At the ML-r²SCAN, without spin-orbit coupling, over all directions level, Zn3SiO4(O2) (space group C2221) shows a mean electron mass of 0.6 electron masses.
According to ML-r²SCAN+U, Ba4Ca3O10 (space group Cmce) has a mean electron mass of 1.4 electron masses.
According to ML-r²SCAN+rVV10, Cs3Sn2MgBr9 (space group R3m) has a mean electron mass of 0.4 electron masses.
According to ML-r²SCAN, HgMnGa4S8 (space group P-4) has a mean electron mass of 0.3 electron masses.
According to ML-r²SCAN, Tl2InTaS5 (space group Pnma) has a mean electron mass of 0.8 electron masses.
At the ML-r²SCAN level, Mg2(CO2)Cl2 (space group C2/m) shows a mean electron mass of 2.1 electron masses.
According to ML-r²SCAN+rVV10, Ra(NH3)2(BH4)2 (space group Pnc2) has a mean electron mass of 0.9 electron masses.
At the ML-r²SCAN+rVV10 level, CuHgBeAlTe4 (space group Pc) shows a mean electron mass of 0.3 electron masses.
At the ML-r²SCAN+U+rVV10 level, CrMoW2O10 (space group C2/m) shows a mean electron mass of 1.9 electron masses.
At the ML-r²SCAN level, Sr2PaN3 (space group Fddd) shows a mean electron mass of 0.7 electron masses.
At the ML-r²SCAN+rVV10, without spin-orbit coupling, over all directions level, MgZnSe2 (space group I-42d) shows a mean electron mass of 0.18 electron masses.
According to ML-r²SCAN, without spin-orbit coupling, over all directions, MgZn3O4 (space group P3m1) has a mean electron mass of 0.26 electron masses.
At the ML-r²SCAN+rVV10 level, Ru(NH3)4(HSO3)2 (space group P2_1/c) shows a mean electron mass of 1.2 electron masses.
According to ML-HSE06 with spin-orbit coupling where it matters, over all directions, GaSiTe (space group R-3m) has a mean electron mass of 0.3 electron masses.
At the ML-r²SCAN, without spin-orbit coupling, over all directions level, CuMgBeAlSe4 (space group I-4) shows a mean electron mass of 0.24 electron masses.
According to ML-r²SCAN, Si2AmS4 (space group Cccm) has a mean electron mass of 0.7 electron masses.
According to ML-r²SCAN+rVV10, TlPN2O9 (space group Cc) has a mean electron mass of 4 electron masses.
At the ML-r²SCAN+rVV10 level, AsPCl3F3 (space group P4/nmm) shows a mean electron mass of 2.5 electron masses.
At the ML-r²SCAN+rVV10 level, C16H13IO2S (space group P-1) shows a mean electron mass of 6 electron masses.
According to ML-r²SCAN, NaVSb2S6 (space group Fdd2) has a mean electron mass of 6 electron masses.
According to ML-r²SCAN, Ca23ZnSn4O32 (space group Cmmm) has a mean electron mass of 0.5 electron masses.
According to ML-r²SCAN+rVV10, KAg2VS4 (space group Ama2) has a mean electron mass of 5 electron masses.
According to ML-r²SCAN+rVV10, SO (sulphur monoxide) (space group R-3) has a mean electron mass of 3 electron masses.
According to ML-r²SCAN+U+rVV10, ordered Hf0.5Zr0.5F6 (space group P2_1) has a mean electron mass of 11 electron masses.